| crystal | method | remark | interfacial work of separation [J/m2] |
|---|---|---|---|
| Si3N4 (10-10) [P31c] on top of Cu2HgSiSe4 (110) [Pmn21], lattice match 2 | ML-r2SCAN+rVV10 | this method failed a lab check | 1.06 |
| MoSe2 (0001) [P63/mmc] on top of RuSi (100) [P213], lattice match 2 | ML-r2SCAN+rVV10 | this method failed a lab check | 0.96 |
| LiI (100) [Fm-3m] on top of In2Ge2O7 (010) [C2/m] | ML-r2SCAN+rVV10 | this method failed a lab check | 1.00 |
| P63/mmc MoS2(0001) on P63mc CdS(10-10) | ML-r2SCAN+rVV10 | this method failed a lab check | 0.29 |
| InSe (0001) [P63/mmc] on top of W (111) [Im-3m], lattice match 3 | ML-r2SCAN+rVV10 | this method failed a lab check | 1.93 |
| Rh (100) [Fm-3m] on top of NbN (100) [Fm-3m] | ML-r2SCAN+rVV10 | this method failed a lab check | 3.74 |
| Pb (111) [Fm-3m] on top of GaAs (111)B [F-43m], lattice match 3 | ML-r2SCAN+rVV10 | this method failed a lab check | 0.98 |
| AuZn (111) [Pm-3m] on top of SrS (100) [Fm-3m] | ML-r2SCAN+rVV10 | this method failed a lab check | 1.03 |
| Fm-3m BaF2(110) on P-4m2 CdZnTe2(100) [zincblende (110)], fit 2 | ML-r2SCAN+rVV10 | this method failed a lab check | 0.40 |
| LaTe (100) [Fm-3m] on top of PdCoO2 (01-15) [R-3m] | ML-r2SCAN+rVV10 | this method failed a lab check | 2.60 |
| Bi2TeO6 (010) [Cmce] on top of CdS (100) [F-43m], lattice match 2 | ML-r2SCAN+rVV10 | this method failed a lab check | 1.25 |
| WN (10-10) [P-6m2] on top of ZrO2 (110) [Pca21] | ML-r2SCAN+rVV10 | this method failed a lab check | 1.69 |
| VB (010) [Cmcm] on top of BiCuS2 (001) [Pnma] | ML-r2SCAN+rVV10 | this method failed a lab check | 3.07 |
| Bi4Se3 (0001) [R-3m] on top of SrS2 (100) [I4/mcm] | ML-r2SCAN+rVV10 | this method failed a lab check | 0.42 |
| RuAl2 (111) [Fddd] on top of MgS (100) [Fm-3m] | ML-r2SCAN+rVV10 | this method failed a lab check | 0.83 |
| P-3m1 La2O3(0001) on P43212 ZnP2(001) | ML-r2SCAN+rVV10 | this method failed a lab check | 0.77 |
| I4/mmm TaNi2(112) on Pnma LaInO3(001) | ML-r2SCAN+rVV10 | this method failed a lab check | 3.00 |
| InP (110) [F-43m] on top of SnS (100) [Pnma] | ML-r2SCAN+rVV10 | this method failed a lab check | 0.37 |
| P4/nmm CaHI(001) on Pnma CaH2(001) | ML-r2SCAN+rVV10 | this method failed a lab check | 0.24 |
| Fm-3m KBr(100) on I-42d CuPN2(100) | ML-r2SCAN+rVV10 | this method failed a lab check | 0.48 |
| BaSnF6 (01-12) [R-3] on top of CrCl3 (0001) [R-3] | ML-r2SCAN+rVV10 | this method failed a lab check | 0.24 |
| F-43m AlSb(110) on Fm-3m Cu(100), fit 3 | ML-r2SCAN+rVV10 | this method failed a lab check | 1.84 |
| Fm-3m RbH(100) on P2/c LuTaO4(010) | ML-r2SCAN+rVV10 | this method failed a lab check | 0.44 |
| P6/mmm AlB2(10-11) on I4/mmm BaO2(001) | ML-r2SCAN+rVV10 | this method failed a lab check | 3.72 |